These calculated values have been blurred a little, so none is exact

{"compound": "polar orthorhombic HfO2", "system": "substitutional La on the Hf sublattice next to La replacing a Hf atom", "method": "approximate HSE06", "remark": "the host may rearrange around La_Hf–La_Hf(+2); the host may rearrange around La_Hf(+1)", "binding energy (positive if they attract) (La_Hf(+1) + La_Hf(+1) → La_Hf–La_Hf(+2)) [eV]": 0.47}